Surrogate-model predictions

crystal	symmetry	system	theory	remark	result
bulk hexagonal BN	-	Cu interstitial next to interstitial F	estimated HSE06	shallow levels aren't counted	energy of the 0/-2 transition below the conduction band bottom 0.22 eV
rhombohedral YOF	-	+2 state of interstitial W	surrogate r2SCAN	-	rate-limiting migration barrier 1.69 eV
hexagonal La2O3	P-3m1	K_La-H_i pair	ML-HSE06	-	binding energy (positive if they attract) (K_La(-2) + H_i(+1) → K_La–H_i(-1)) 0.55 eV
cubic ZnTe	-	Sr on Zn's site next to a vacancy of Te	surrogate HSE06	-	binding energy (positive if they attract) (Fermi level at the conduction band's bottom) 0.73 eV
β-Si3N4	P63/m	B at a Si site paired with an extra, interstitial N atom	ML-HSE06	-	binding energy associated with B_Si(-1) + N_i(-1) → B_Si–N_i(-2) 0.03 eV
wurtzite AlN	P63mc	single Y atom replacing Al paired with the Sn-on-Al substitution at nearest-neighbour distance	ML-estimated HSE06	shallow levels aren't counted	location of ε(+1/-1) above the valence band edge 4.37 eV
α-Al2O3	-	Hf on Al's site next to interstitial Li	ML-estimated HSE06	-	binding energy (positive if they attract) (between neutral defects) 2.24 eV
wurtzite ZnO	P63mc	1NN complex of a single Li interstitial with the F interstitial	ML-predicted HSE06	-	binding energy evaluated at mid-gap 0.84 eV